Approximate values from a learned model for real and hypothetical materials:

When a V_Ag center in Ag1 S4 Sc1 Zr1 (#74) (at the defect's most favorable μ limit) is calculated with ML-r2SCAN with HSE06 band edges (remark: further charges may be stable), the midgap formation energy is 0.52 eV.
We ran an ML model of the study of a defect (r2SCAN, against HSE06's band edges, with one trapped carrier's self-interaction removed) on a Co_Ga center in ordered Ga0.25Al1.75O3 (#148) (remark: further charges may be stable) and found that its ΔHf of the defect at EF = E_VBM + Eg/2 in its most favorable growth limit is 0.14 eV.
When a K_Dy center in Dy1 K1 O2 (#41) (at the defect's most favorable μ limit) is calculated with ML-r2SCAN with HSE06 band edges (remark: further charges may be stable), the midgap formation energy is -0.37 eV.
When sodium replacing scandium in SrAuScSe$_{3}$ (strontium gold scandium selenide) (Cmcm) is calculated with an ML model of the study of a defect (r2SCAN+rVV10, against HSE06's band edges, with one trapped carrier's self-interaction removed) (remark: further charges may be stable), the ΔHf of the defect at EF = E_VBM + Eg/2 in its most favorable growth limit is -0.18 eV.
When a Zr_In center in H1 In1 O4 Se1 (#2) (at the defect's most favorable μ limit) is calculated with ML-r2SCAN with HSE06 band edges (remark: further charges may be stable), the midgap formation energy is 0.75 eV.
We ran ML-r2SCAN with HSE06 band edges on an Au_Cu center in Cu1 Ga1 O3 S1 Sr2 (#129) (at the defect's most favorable μ limit) (remark: further charges may be stable) and found that its midgap formation energy is 1.41 eV.
When a V_Se center in Bi1 Ru1 Se1 (#14) (at the defect's most favorable μ limit) is calculated with ML-r2SCAN with HSE06 band edges (remark: further charges may be stable), the midgap formation energy is 2.70 eV.
We ran an ML model of the study of a defect (r2SCAN, against HSE06's band edges) on interstitial Cu in In3GaO6 (Ia-3) (remark: further charges may be stable) and found that its ΔHf of the defect at EF = E_VBM + Eg/2 in its most favorable growth limit is 1.11 eV.
We ran ML-r2SCAN with HSE06 band edges on an Ir_Al center in AlP (aluminum monophosphide) (#216) (at the defect's most favorable μ limit) (remark: further charges may be stable) and found that its midgap formation energy is 2.81 eV.
We ran ML-r2SCAN with HSE06 band edges on a S_P center in Ge3 Na2 P3 (#12) (at the defect's most favorable μ limit) (remark: further charges may be stable) and found that its midgap formation energy is 1.40 eV.
We ran ML-r2SCAN with HSE06 band edges on Sr vacancy in Sr2AuO2Br (R-3m) (in the growth that favours it most) (remark: further charges may be stable) and found that its midgap formation energy is 2.08 eV.
We ran ML-r2SCAN with HSE06 band edges on La on Ca's site in BaCaCoN2 (C2/m) (in the growth that favours it most) (remark: further charges may be stable) and found that its midgap formation energy is 0.05 eV.
We ran an ML model of the study of a defect (r2SCAN, against HSE06's band edges) on a B_Si center in K1 P3 Si2 (#15) (remark: further charges may be stable) and found that its ΔHf of the defect at EF = E_VBM + Eg/2 in its most favorable growth limit is 1.28 eV.
When a H_i center in O2 S1 Se1 Zr2 (#99) is calculated with an ML model of the study of a defect (r2SCAN+rVV10, against HSE06's band edges) (remark: further charges may be stable), the ΔHf of the defect at EF = E_VBM + Eg/2 in its most favorable growth limit is 1.90 eV.
We ran ML-r2SCAN with HSE06 band edges on a V_Ba center in ordered Ba0.375Ca0.625Te (#119) (at the defect's most favorable μ limit) (remark: further charges may be stable) and found that its midgap formation energy is 0.65 eV.
When a Si_N center in AlN (aluminium nitride) (#216) (at the defect's most favorable μ limit) is calculated with ML-r2SCAN with HSE06 band edges (remark: further charges may be stable), the midgap formation energy is 5.94 eV.